Output of a DFT surrogate (not calculations):

| Formula | Space group | System | Method | E_f [eV] |
|---|---|---|---|---|
| InMn₃Pd₁₂ | No. 123 | neutral V_Pd center, Pd-rich | ML-DFT (r2SCAN) | 1.24 |
| CaV2(PO4)2 | C2/c | neutral O vacancy, O-rich | ML-r2SCANh | 4.63 |
| Be₂CdMgSe₄ | No. 121 | neutral V_Se center, Se-rich | ML-r2SCAN+rVV10 | 3.33 |
| Ca₃GaN₃ | No. 176 | neutral V_N center, N-rich | ML-DFT (r2SCAN) | 1.75 |
| CeCr₂Mg | No. 62 | neutral V_Mg center, Mg-rich | ML-DFT (r2SCAN) | 1.44 |
| Al₄C₆Ti₃ | No. 166 | neutral V_Al center, Al-rich | ML-DFT (r2SCAN) | 2.95 |
| Te₂Ti | No. 164 | neutral V_Ti center, Ti-rich | ML-r2SCAN+rVV10 | 4.03 |
| As₂O₂Se | No. 166 | neutral V_Se center, Se-rich | ML-r2SCAN+rVV10 | 1.71 |
| N₄Os₃Y | No. 194 | neutral V_N center, N-rich | ML-DFT (r2SCAN) | 0.58 |
| Ni2B | Pnma | neutral B vacancy, B-rich | ML-DFT (r2SCAN) | 1.18 |
| Si₂Ta | No. 180 | neutral V_Si center, Si-rich | ML-DFT (r2SCAN) | 2.03 |
| K₂MgSe₄Zn₂ | No. 12 | neutral V_Se center, Se-rich | ML-r2SCAN+rVV10 | 3.24 |
| AgGaO₂ | No. 166 | neutral V_O center, O-rich | ML-DFT (r2SCAN) | 4.05 |
| Cu₆Ta₂Zr | No. 191 | neutral V_Zr center, Zr-rich | ML-DFT (r2SCAN) | 3.05 |
| Be₅S₂Te₃ | No. 119 | neutral V_S center, S-rich | ML-DFT (r2SCAN) | 5.17 |
| InNiSc | No. 74 | neutral V_Sc center, Sc-rich | ML-DFT (r2SCAN) | 2.25 |
| Fe₂RbS₃ | No. 63 | neutral V_Rb center, Rb-rich | ML-DFT (r2SCAN) | 3.78 |
| Ca₂HfO₄ | No. 26 | neutral V_O center, O-rich | ML-DFT (r2SCAN) | 6.98 |
| N₃Zr₄ | No. 12 | neutral V_N center, N-rich | ML-DFT (r2SCAN) | 3.86 |
| Pd₂₇Sn₂₆Ti₂₅ | No. 146 | neutral V_Ti center, Ti-rich | ML-DFT (r2SCAN) | 0.64 |
| Sr2Cu5F14 | C2/c | neutral Cu vacancy, Cu-rich | ML-DFT (r2SCAN) | 3.56 |
| PSb₃Te₃ | No. 166 | neutral V_Te center, Te-rich | ML-r2SCAN+rVV10 | 1.28 |
| InN₂Pa₂ | No. 139 | neutral V_N center, N-rich | ML-DFT (r2SCAN) | 4.16 |
| InO₃Ru | No. 182 | neutral V_O center, O-rich | ML-DFT (r2SCAN) | 3.79 |
| N₂OTi₂ | No. 139 | neutral V_N center, N-rich | ML-DFT (r2SCAN) | 2.41 |
| VYZn₃ | No. 62 | neutral Vac_Zn center, Zn-rich | ML-r2SCAN+U | 1.52 |
| N₃NiSi₂ | No. 36 | neutral V_N center, N-rich | ML-DFT (r2SCAN) | 3.20 |
| Nb3Mn4Ni | Im-3m | neutral Mn vacancy, Mn-rich | ML-DFT (r2SCAN) | 1.70 |
| Ag₃Na₉Nb₃O₁₆Ru | No. 160 | neutral V_O center, O-rich | ML-DFT (r2SCAN) | 3.10 |
| Be₃O₈V₂ | No. 64 | neutral Vac_Be center, Be-rich | ML-DFT (r2SCAN) | 8.80 |
| MoN₃Y | No. 15 | neutral V_N center, N-rich | ML-DFT (r2SCAN) | 2.63 |
| CoCr2O4 | Fd-3m | neutral O vacancy, O-rich | ML-DFT (r2SCAN) | 5.58 |